Calculated results with some random noise added

Q: What does approximate DFT-HSE06 give for a F-on-O substitution next to a Si-on-Hf substitution in HZO (HfZrO4) (Pc, monoclinic) (alloy with ordered site occupancy) (remark: some electrons of F_O–Si_Hf(-2) may be the host's own)?
A: The transition level above valence band (-1/-2) is 5.41 eV.

Task: estimate the approximate DFT-HSE06 result for a vacancy of Hf next to a vacancy of O in monoclinic HfO2 (P21/c) (remark: the host may rearrange around v_Hf–v_O(0)).
Answer: transition level above valence band (0/-2) 1.89 eV